Output of a DFT surrogate for known or invented materials (not first-principles results)

aluminum boron silicon oxynitride glass (B/(Al+B+Si) = 0.09, Si/(Al+B+Si) = 0.09, N/(N+O) = 0.05) was studied in ML-DFT (r2SCAN) (remark: a learned potential made the glass), where its static dielectric constant equals 7.8.

Within ML-r2SCAN+rVV10, ZrO2(111) (Fm-3m) on an InP(110) (F-43m) substrate (remark: this method failed a lab check) is found to have an ideal work of separation of 0.55 J m-2.

the WSi2/ZnO(0001) metal-semiconductor junction was studied in ML-DFT (r2SCAN), where its interface energy equals -0.26 J m-2.

Ba4Si4O11 in Pm was studied in ML-DFT (r2SCAN), where its hole effective mass mp* equals 3.4 m0.

orthorhombic FePO4 (iron(III) phosphate) in C222_1 was studied in ML-r2SCAN+U (remark: without LO-TO splitting), where its maximum zone-center phonon frequency (no LO-TO splitting) equals 1165 cm^-1.

Within ML-r2SCAN+rVV10, AlTi4N3(0001) (P6_3/mmc) on a Sr2Sn(100) (Pnma) substrate (remark: this method failed a lab check) is found to have an ideal work of separation of 1.55 J m-2.

rhombohedral Zn4RhAu2 in R-3m was studied in ML-DFT (r2SCAN), where its estimated bandgap equals 0.00 eV.

Within ML-r2SCAN+rVV10 with HSE06 band edges, Cu(111) on La2O3(0001) (A-type sesquioxide structure) is found to have a Schottky barrier to the conduction band of 2.28 eV.

Within ML-DFT (r2SCAN), trigonal LiCo14Ni6 in P-3m1 is found to have an estimated bandgap of 0.00 eV.

Within ML-r2SCAN+rVV10, amorphous Cr30Se36Te34 (remark: a learned potential made the glass) is found to have a Young's modulus of 30.3 GPa.

Within ML-DFT (r2SCAN), trigonal BaV2TeO8 in P-3 is found to have a high-frequency dielectric constant of 4.18.

monoclinic SrHfTlClF6 in Pc was studied in ML-DFT (r2SCAN), where its me* equals 1.03 m0.